Within ML-DFT (r2SCAN), a (010) slab of Nb$_5$Co [Cmmm, No. 65] is found to have an E$_{ads}$ of OOH (r2SCAN) of 1.66 eV.
A (103) slab of ZnPd$_2$ [I4/mmm, No. 139] was studied in ML-RPBE, where its CO adsorption energy using the revised PBE functional of Hammer, Hansen and Nørskov equals -1.23 eV.
A (110) slab of Y$_{11}$Al$_{20}$MoO$_{48}$ [F222, No. 22] was studied in an ML model of the study of adsorption in HSE06 (starting from r²SCAN's structures), where its OH adsorption energy (HSE06) equals -1.26 eV.
A (231) slab of Ti$_4$NbFe$_4$P$_4$ [I4/m, No. 87] was studied in ML-DFT (r2SCAN), where its ΔE_C* (r2SCAN) equals 0.95 eV.
The (10-14) surface of ScTiN2 [R-3m] was studied in an ML model of the study of adsorption in HSE06 (starting from r²SCAN+rVV10's structures), where its HSE06 ΔE$_{ads}$(O) equals 0.37 eV.
Within ML-RPBE, a (01$\bar{1}$3) slab of SrMgCu$_2$Si$_2$ [P$\bar{3}$m1, No. 164] is found to have an energy of oxygen adsorption with the revised Perdew–Burke–Ernzerhof (RPBE) functional of -1.38 eV.
The (131) surface of Ag2Pd2RhO6 [C2/m] was studied in an ML model of the study of adsorption in HSE06 (starting from r²SCAN+rVV10's structures), where its HSE06 ΔE$_{ads}$(S) equals -0.55 eV.
Within ML-DFT (r2SCAN), the (111) surface of VZn2Sn [P4/mmm] is found to have a ΔE_S* (r2SCAN) of -1.90 eV.
A (001) slab of GaW$_4$Si$_3$Se$_4$ [P$\bar{4}$2m, No. 111] was studied in ML-RPBE, where its energy of nitrogen adsorption with the revised Perdew–Burke–Ernzerhof (RPBE) functional equals 2.07 eV.
The (10-11) surface of Nb3Rh3Hf2 [R32] was studied in ML-RPBE, where its energy of carbon adsorption with the revised Perdew–Burke–Ernzerhof (RPBE) functional equals 1.23 eV.
The (20-21) surface of HfY3 [P63/mmc] was studied in ML-DFT (r2SCAN), where its ΔE_H* (r2SCAN) equals -1.19 eV.
The (11-20) surface of Li3Ca3Sb [R3m] was studied in an ML model of the study of adsorption in HSE06 (starting from r²SCAN+rVV10's structures), where its HSE06 ΔE$_{ads}$(H) equals -0.87 eV.
A (130) slab of Fr$_2$Be$_3$S$_4$ [Ibam, No. 72] was studied in ML-RPBE, where its OH adsorption energy using the revised PBE functional of Hammer, Hansen and Nørskov equals 0.79 eV.
A (010) slab of La$_2$Nb$_2$Ag$_3$O$_{12}$ [Cmcm, No. 63] was studied in an ML model of the study of adsorption in HSE06 (starting from r²SCAN's structures), where its HSE06 ΔE$_{ads}$(H) equals -2.24 eV.
Within ML-RPBE, a (001) slab of Ca$_4$Zn$_3$In [Pmm2, No. 25] is found to have an energy of hydrogen adsorption with the revised Perdew–Burke–Ernzerhof (RPBE) functional of -0.30 eV.
A (001) slab of Ti$_2$MoPd [P4/mmm, No. 123] was studied in ML-BEEF-vdW, on RPBE's structures, where its ΔE$_{ads}$ of H* (DFT, BEEF-vdW) equals -0.62 eV.